Estimated by a model fitted to DFT

Formula & Space group & Case & Functional & Remark & Result \\
\hline
wurtzite GaN & - & nearest-neighbor pair of an extra, interstitial iron atom and a Na_Ga substitution & estimated HSE06 & shallow levels aren't counted & +1/0 charge-state transition energy above the VBM 1.25 eV \\
rock-salt MgO & - & K_Mg substitutional defect and Cl occupying one O site on neighbouring sites & ML-HSE06 & - & complex binding energy, Cl_O(+1) + K_Mg(0) → Cl_O–K_Mg(+1) 0.44 eV \\
zinc-blende ZnTe & - & C_Zn-V_Zn pair carrying total charge 0 & ML-predicted r2SCAN & - & rate-limiting migration barrier 2.12 eV \\
bixbyite Y2O3 & - & first-neighbour pair formed by B at a site normally held by Y and the N_O substitutional defect & ML-estimated HSE06 & - & association energy for B_Y(+1) + N_O(+4) → B_Y–N_O(+5) 1.95 eV \\
CaF2 & - & 0 state of the interstitial N atom, fluorite-type & ML-r2SCAN & - & migration barrier 0.65 eV \\
2H-MoS2 & - & complex of a missing molybdenum atom and a lithium atom at an interstitial site & estimated HSE06 & - & binding energy of the neutral pair 2.05 eV \\
Ge & Fd-3m & interstitial Co diffusion, diamond-cubic, charge 0 & ML-predicted r2SCAN & - & migration barrier 0.15 eV \\
wurtzite BeO & - & complex of the Ni_i defect and an extra Cu atom between lattice sites at nearest-neighbour separation & ML-estimated HSE06 & shallow levels aren't counted & energy of the -1/-3 transition above the valence band top 8.99 eV \\
HfZrO4 & Pc & extra F atom between lattice sites as a nearest neighbour of C on the Hf sublattice, an ordered alloy & estimated HSE06 & - & charge-neutral pair binding energy 1.12 eV \\
4H-SiC & P63mc & B_C-Zn_Si pair & ML-HSE06 & - & binding energy for all-neutral constituents 1.46 eV \\
zinc-blende GaP & - & 0 state of Mo on interstitial sites & estimated r2SCAN & - & migration enthalpy 1.16 eV \\
C & Fd-3m & vanadium migration by the vacancy mechanism, diamond-cubic, on C's site, paired with a vacancy of C, charge +1 & ML-predicted HSE06 & - & migration barrier 8.22 eV \\